Machine-learning estimates for possibly hypothetical materials:

When AlAs/In₀.₄₃₇₅Al₀.₂₅Ga₀.₃₁₂₅P on a (110) InP substrate is calculated with ML-HSE06+SOC (remark: this method failed a lab check), the conduction band step from AlAs to In₀.₄₃₇₅Al₀.₂₅Ga₀.₃₁₂₅P is -0.24 eV.